Estimates for ideal, clean interfaces

crystal  theory  work of separation [J/m²]
film of trigonal Ti₃O(0001) on cubic Ni₃Ge(111)  surrogate r2SCAN+rVV10  4.98
film of cubic Fe(110) on rutile RuO₂(100)  surrogate r2SCAN+rVV10  3.78